ML-r2SCAN gives RbGd(SeO3)Cl2 (P-1) an optical permittivity ε_opt of 2.80.
ML-HSE06 gives Nd3Ge2S8Br (C2/c) an optical permittivity ε_opt of 5.73.